Learned estimates of DFT results for possibly hypothetical materials

ML-DFT-r2SCAN predicts that triclinic C₁₃H₉CdN₅S₅ (space group P1̄) has an electronic permittivity by r2SCAN of 3.38.
ML-DFT-r2SCAN predicts that monoclinic SrCaSi₂Te₂O₁₂ (space group P2₁) has an electronic permittivity by r2SCAN of 3.08.
ML-DFT-r2SCAN gives monoclinic RbNaSi₂Se₈ (space group P2₁/c) an electronic permittivity by r2SCAN of 5.16.
ML-DFT-HSE06 gives monoclinic SrCa₂MgF₈ (strontium calcium magnesium fluoride) (space group P2/m) an electronic permittivity of 2.08.
ML-DFT-r2SCAN gives tetragonal TlAlTe₂ (thallium aluminum telluride) (space group I4/mcm) an electronic permittivity of 9.7.
ML-DFT-HSE06 gives Sr3Ca3Ga2B2O12 (space group P-1) an electronic permittivity of 3.09.
ML-DFT-r2SCAN predicts that monoclinic NiBi₆H₂O₁₁ (space group P2₁/c) has an electronic permittivity of 5.54.
ML-DFT-r2SCAN gives monoclinic Cu₂HgSnSeS₃ (space group Cm) an electronic permittivity of 13.0.
ML-DFT-HSE06 predicts that orthorhombic B₂SeS₂ (space group Imm2) has an electronic permittivity of 6.57.
ML-DFT-HSE06 predicts that orthorhombic MnWO₄ (manganese tungsten oxide) (space group Imma) has an electronic permittivity of 4.27.
ML-DFT-HSE06 gives NaLi5VZnO5 (space group P-3m1) an electronic permittivity of 3.34.
ML-DFT-r2SCAN predicts that monoclinic Sr₂CaUN₄ (strontium calcium uranium nitride) (space group Pc) has an electronic permittivity of 6.24.
ML-DFT-r2SCAN predicts that tetragonal HgGa₂S₄ (mercury gallium sulfide) (space group I4̄) has an electronic permittivity by r2SCAN of 6.02.
ML-r2SCANh gives AcSi3RhC5 (space group P1) an electronic permittivity of 9.8.
ML-DFT-HSE06 predicts that tetragonal CaPr₂PdCO₇ (space group P4/mbm) has an electronic permittivity of 4.09.
ML-r2SCAN and r2SCAN+rVV10 gives MnSb2O3Cl2 (space group Pnma) an electronic permittivity of 4.17.